Values estimated by a neural network for known or invented materials (not first-principles results)

We ran ML-DFT (r2SCAN) on NiZrHfB (No. 11) and found that its imaginary part of the dielectric constant due to interband transitions at 5 eV is 9.5.
When TcCs$_2$Br$_4$Cl$_2$ (No. 12) is calculated with ML-r2SCAN+rVV10 shifted to the HSE06 gap, the photon energy at which the direct absorption coefficient reaches 10 μm⁻¹ is 3.06 eV.
We ran ML-r2SCAN shifted to the HSE06 gap on Sc2TlIn5Sn3Pb3S20 (Pmc21) and found that its n (E ∥ c, λ = 589 nm) is 3.13.
When HfBe$_2$Gd$_2$O$_7$ (No. 113) is calculated with ML-r2SCAN and HSE06, the unsigned hydrostatic piezo coefficient d$_h$ is 0.33 pC/N.
When SrRuGa (P4/nmm) is calculated with ML-DFT (r2SCAN), the Young's modulus is 62 GPa.
When GaInAg (No. 69) is calculated with ML-DFT (r2SCAN), the imaginary part of the dielectric constant due to interband transitions at 1.25 eV is 44.5.
We ran ML-DFT (r2SCAN) on PtIr4Al (P6/mmm) and found that its √⟨v_F²⟩ is 4.29 ×10⁵ m/s.
When Mg$_2$GeSnO$_6$ (No. 146) is calculated with ML-DFT (r2SCAN), the strongest IR peak position is 480 cm^-1.
When SnLa$_2$CaN (No. 123) is calculated with ML-r2SCAN+rVV10, the bulk modulus divided by modulus of rigidity is 1.52.
We ran ML-r2SCAN+rVV10 on SrICl (No. 122) (evaluated at temperature T = 300 K) and found that its κ$_{ph}$ with boundary scattering for 100 nm grains is 0.71 W/mK.
We ran ML-DFT (r2SCAN) on Pd$_2$CoIn$_4$Zn$_2$Al$_5$ (No. 166) and found that its spectral width of the hyperbolic regime is 0.000 eV.
We ran ML-r2SCAN+rVV10 on Sc$_2$Se$_2$F$_7$ (No. 85) and found that its estimated direct gap E$_g$^dir is 0.63 eV.
When In$_2$Au$_8$Ca (No. 12) is calculated with ML-DFT (r2SCAN), the crystal density is 14.5 g cm⁻³.
When RhPd$_2$Zn$_5$ (No. 55) is calculated with ML-DFT (r2SCAN), the ε$_2$ at 633 nm is 15.0.
When C$_{20}$H$_{32}$Ag$_2$N$_6$O$_6$Mo$_2$ (No. 2) is calculated with ML-r2SCAN+rVV10, the estimated volume deformation potential of the minimum direct band gap is 1.78 eV.
When Hf3Sc6AlInS11 (Pmma) is calculated with ML-DFT (r2SCAN), the imaginary part of the dielectric constant due to interband transitions at 3 eV is 4.56.